Machine-learning estimates for real and hypothetical materials (not simulated directly)

With ML-r²SCAN, we obtain for the TiGe₂/BAs(001) metal-semiconductor junction an interfacial energy γ of 1.03 J/m^2.
With ML-r²SCAN, we obtain for Ti3SiC2 on ZnTe(110) an interfacial energy γ of -0.56 J/m^2.
With ML-r²SCAN, we obtain for the Er₃Si₅/InGaP₂(001) metal-semiconductor junction an interfacial energy γ of -0.20 J/m^2.
With ML-r²SCAN, we obtain for the Mo₃Si/Ge(111) metal-semiconductor junction an interfacial energy γ of 1.43 J/m^2.
Calculations on the TaNi₂Ga/Ge(111) metal-semiconductor junction with ML-r²SCAN yield an interfacial energy γ of 0.65 J/m^2.
With ML-r²SCAN, we obtain for the Ta₂Co/ZnO(0001) metal-semiconductor junction an interfacial energy γ of -1.97 J/m^2.
With ML-r²SCAN, we obtain for the ReB₂/CdSe(000-1) metal-semiconductor junction an interfacial energy γ of 2.34 J/m^2.
With ML-r²SCAN, we obtain for Pt5Ga3 on InGaAs2(001) an interfacial energy γ of 0.64 J/m^2.
With ML-r²SCAN, we obtain for the Ru₂P/H-terminated diamond(100) metal-semiconductor junction an interfacial energy γ of 1.67 J/m^2.
With ML-r²SCAN, we obtain for Pt5Ga3 on SiGe(001) an interfacial energy γ of -0.07 J/m^2.
With ML-r²SCAN, we obtain for the PdZn/GaSb(110) metal-semiconductor junction an interfacial energy γ of 0.67 J/m^2.
Calculations on PtSn4 on ZnO(0001) with ML-r²SCAN yield an interfacial energy γ of 0.92 J/m^2.